Machine-learning estimates, not calculations

P4/mmm TiAl(101)/P-3m1 ZrS2(0001) stack by ML-predicted r2SCAN+rVV10 (remark: this method failed a lab check: work of separation) => work of separation 1.44 J/m²
Fm-3m Ag(100)/Fm-3m RbCl(110) stack by ML-predicted r2SCAN+rVV10 (remark: this method failed a lab check: work of separation) => work of separation 0.37 J/m²
P42/mnm Ti2N(110)/Immm V3B4(001) stack by ML-predicted r2SCAN+rVV10 => work of separation 5.2 J/m²
P63/mmc AuSn(10-10) on Pnma PtGe(101) by ML-predicted r2SCAN+rVV10 => work of separation 1.54 J/m²
Fm-3m Al(111)/P63/mmc Nb2GaC(0001) stack by ML-predicted r2SCAN+rVV10 => work of separation 3.9 J/m²
P6/mmm LaGa2(10-11)/I4/mmm TiH2(101) stack by ML-predicted r2SCAN+rVV10 => work of separation 1.57 J/m²
Ir(001) on PtSi(011) (MnP structure) by ML-predicted r2SCAN+rVV10 (remark: this method has passed no lab check, and failed one on pairs that react) => work of separation 4.39 J/m²
Cd(0001) on LiF(110) (rock salt structure) by ML-predicted r2SCAN+rVV10 (remark: this method failed a lab check: a work of adhesion's change between two substrates) => work of separation 0.41 J/m²